{"compound": "Pd(111) on GeO2(100) (rutile structure)", "method": "ML-r²SCAN+rVV10 with HSE06 band edges", "Schottky barrier height for electrons [eV]": 0.00}
{"compound": "titanium nitride (001)/corundum-type alumina (11−20) stack", "method": "ML-r²SCAN+rVV10 with HSE06 band edges", "Schottky barrier height for electrons [eV]": 2.53}
{"compound": "cobalt aluminide (110)/sodium fluoride (110) stack", "method": "ML-r²SCAN+rVV10 with HSE06 band edges", "Schottky barrier height for electrons [eV]": 2.82}
{"compound": "iridium (111)/strontium fluoride (111) stack", "method": "ML-r²SCAN+rVV10 with HSE06 band edges", "Schottky barrier height for electrons [eV]": 4.30}
{"compound": "lead (001)/Sr-ended strontium hafnate (101) stack", "method": "ML-r²SCAN+rVV10 with HSE06 band edges", "Schottky barrier height for electrons [eV]": 2.81}
{"compound": "CuAu (101)/α-cristobalite-type silica (101) stack", "method": "ML-r²SCAN+rVV10 with HSE06 band edges", "Schottky barrier height for electrons [eV]": 4.11}
{"compound": "Cd(0001) on MgCO3(10−14) (calcite structure)", "method": "ML-r²SCAN+rVV10 with HSE06 band edges", "Schottky barrier height for electrons [eV]": 2.33}
{"compound": "zinc (0001)/calcium fluoride (111) stack", "method": "ML-r²SCAN+rVV10 with HSE06 band edges", "Schottky barrier height for electrons [eV]": 3.68}
{"compound": "palladium (001)/aluminum nitride (10−10) stack", "method": "ML-r²SCAN+rVV10 with HSE06 band edges", "Schottky barrier height for electrons [eV]": 3.61}
{"compound": "Ag(001) on La2SiO5(100) (X1 oxyorthosilicate structure)", "method": "ML-r²SCAN+rVV10 with HSE06 band edges", "Schottky barrier height for electrons [eV]": 2.88}
{"compound": "iridium (001)/barium sulfate (001) stack", "method": "ML-r²SCAN+rVV10 with HSE06 band edges", "Schottky barrier height for electrons [eV]": 4.63}
{"compound": "Ni(001) on Ti-ended CaTiO3(010) (orthorhombic perovskite structure)", "method": "ML-r²SCAN+rVV10 with HSE06 band edges", "Schottky barrier height for electrons [eV]": 0.57}
{"compound": "Os(0001) on LaScO3(100) (orthorhombic perovskite structure)", "method": "ML-r²SCAN+rVV10 with HSE06 band edges", "Schottky barrier height for electrons [eV]": 2.49}
{"compound": "rhenium (0001)/barium fluoride (110) stack", "method": "ML-r²SCAN+rVV10 with HSE06 band edges", "Schottky barrier height for electrons [eV]": 3.41}
{"compound": "zinc (0001)/calcium tungstate (112) stack", "method": "ML-r²SCAN+rVV10 with HSE06 band edges", "Schottky barrier height for electrons [eV]": 1.18}
{"compound": "tantalum (110)/magnesium silicon nitride (100) stack", "method": "ML-r²SCAN+rVV10 with HSE06 band edges", "Schottky barrier height for electrons [eV]": 2.60}